Values estimated by a neural network for possibly hypothetical materials (not calculations):

| Formula | Symmetry | Theory | IP [eV] |
|---|---|---|---|
| Ag$_{2}$CdGeSe$_{4}$(0 1 0) slab | P-1 | ML-r²SCAN+rVV10 | 5.69 |